## niobium oxide Nb2O5 (Pnma), C_{O} defect
ML-DD-RSH-CAM results
remark: further charges may be stable
E(+/0) - E_VBM: 4.12 eV

## nickel aluminum telluride NiAlTe2 (P4/mbm), Te_{Al} defect
ML-HSE06 hybrid DFT results
remark: further charges may be stable
E(+/0) - E_VBM: 0.39 eV

## strontium scandium indium oxide Sr2ScInO5 (Ima2), In_{Sc} defect
ML-r2SCAN with HSE06 band edges results
remark: further charges may be stable
E(+/0) - E_VBM: 0.22 eV

## strontium zinc uranium oxide Sr3Zn3U2O12 (Ia-3d), V_{O} defect
ML-HSE06 hybrid DFT results
remark: further charges may be stable
E(+/0) - E_VBM: 3.06 eV

## gallium phosphide GaP (P63mc), O_{P} defect
ML-DD-RSH-CAM results
remark: further charges may be stable
E(+/0) - E_VBM: 1.25 eV

## copper indium gallium oxide CuInGaO4 (P21/m), Ga_{i} defect
ML-HSE06 hybrid DFT results
remark: further charges may be stable
E(+/0) - E_VBM: 2.61 eV

## magnesium selenide MgSe (F-43m), Mg_{i} defect
ML-HSE06 hybrid DFT results
remark: further charges may be stable
E(+/0) - E_VBM: 3.42 eV

## Sc4BN5 (P63mc, #186), Au-for-N substitution
ML-r2SCAN with HSE06 band edges results
remark: further charges may be stable
E(+/0) - E_VBM: 0.98 eV

## thallium gallium telluride TlGaTe2 (C2/c), F_{Te} defect
ML-HSE06 hybrid DFT results
remark: further charges may be stable
E(+/0) - E_VBM: 0.85 eV

## strontium rhodium hydride Sr2RhH7 (C2/c), V_{Sr} defect
ML-DD-RSH-CAM results
remark: further charges may be stable
E(+/0) - E_VBM: 1.75 eV

## magnesium cadmium iridium oxide Mg4Cd4IrO11 (I-4m2), Mg_{i} defect
ML-r2SCAN with HSE06 band edges results
remark: further charges may be stable
E(+/0) - E_VBM: 1.46 eV

## Ca2SnO4 (Pbam), Ho on Ca's site
ML-HSE06 hybrid DFT results
remark: further charges may be stable; 4f levels left out
E(+/0) - E_VBM: 4.47 eV